The following values are all machine-learning estimates of the named functional's results, rather than calculations or measurements. Some random noise has been added.

For reference, the surrogate HSE06 capture energy (drop in energy on adding one neutral interstitial to the neutral cluster) for the Pt_i defect held at a vacancy decorated with one As on adjacent substitutional sites in silicon is 4.8 eV.
In surrogate HSE06, the interstitial detachment energy (cost of moving the added interstitial far from the cluster, all species neutral) associated with interstitial C bound to the dopant-decorated vacancy Te3V in germanium is 1.1 eV.
Q: What is the surrogate HSE06 total cluster binding energy for the SbSiV complex in Ge (remark: all defects neutral)? A: about 1.5 eV.
The surrogate r2SCAN value of the film-substrate work of separation (including relaxation, with the impurity remaining on the surface where it is more stable) for Ni(111) in contact with X2 oxyorthosilicate-type Y2SiO5(-111) across an interface containing 2.6 atoms of Cl per square nanometre (remark: not checked against measurements) is 1.05 J/m2.
The entry for an extra Li atom between lattice sites in the interfacial region of Zn/Si(001) (remark: an idealized interface) records the surrogate r2SCAN segregation energy per dopant atom as -0.7 eV.
Q: What is the surrogate r2SCAN interface segregation energy (referenced to the dopant inside the semiconductor, negative if the best interface site attracts it) for the Ru interstitial sitting between the amorphous Zn0.7Zr0.3O1.3 film and the Si(001) surface (remark: an idealized interface; a learned potential made the glass)? A: about -1.3 eV.
For reference, the surrogate r2SCAN best-site segregation energy (interface minus semiconductor interior) for Mg at a site normally held by Si at the boundary between SiGe(001) and a film of VRh3 (remark: an idealized interface) is -2.19 eV.
This section concerns one Ru atom in an interstitial position in the interfacial region of NbGe2/Ge(110) (remark: an idealized interface), whose segregation energy (negative when the best interface site is more stable than a site inside the semiconductor) in surrogate r2SCAN is -3.2 eV.
[surrogate HSE06] The neutral complex binding energy for the nearest-neighbour pair of substitutional Sc and the Ge_Si substitutional defect in Si is -0.1 eV.
For one Ge atom in place of a host Si atom at the boundary between Si(110) and a film of Ni3Ge (Cu3Au type) (remark: an idealized interface), the segregation energy (negative when the best interface site is more stable than a site inside the semiconductor) at the surrogate r2SCAN level of theory is -0.2 eV.
System: an interface between CoSi2 (fluorite type) and Ge(110) containing the Ag interstitial (remark: an idealized interface); functional: surrogate r2SCAN; segregation energy (final minus initial energy as the dopant leaves the semiconductor interior for the best interface site): -1.3 eV.
For reference, the surrogate r2SCAN minimum segregation energy (interface minus semiconductor interior, at the most favourable site) for a substitutional Ga atom at the boundary between Si(001) and a film of amorphous Y0.8Sr0.2O1.4 (remark: an idealized interface; a learned potential made the glass) is 0.0 eV.
Our surrogate r2SCAN estimate of the dopant segregation energy (best interface site relative to the semiconductor interior, negative if the interface is preferred) for substitutional C at an interface site in the BaSi6 (relaxed from COD 8103027)/Si(001) stack (remark: an idealized interface) is about 0.4 eV.
For Cu(111) bonded to Sc-ended ScB2(0001) (aluminium diboride structure) with 1.0e15 atoms/cm² of F in between (remark: this method has passed no lab check, and failed one on pairs that react), the relaxed work of separation (impurity left on the energetically preferred surface) at the surrogate r2SCAN+rVV10 level of theory is about 0.5 J/m2.
The surrogate r2SCAN number for the work of separation (relaxed, with the impurity staying on whichever surface gives the lower energy) of Pd(001) on MoO2(100) (tugarinovite structure) with S at 8.5 atoms per nm² where the two meet (remark: not checked against measurements) is about 0.74 J/m².
Result for substitutional Cr on the Ge site as a nearest neighbour of a single S interstitial in SiGe, surrogate HSE06 level, binding energy (neutral pair relative to its separate neutral parts, positive if bound): 1.49 eV.
